According to ML-r2SCAN+rVV10, Ta (110)/KMgF3 (110) has an interlayer distance at the interface of 2.00 angstrom.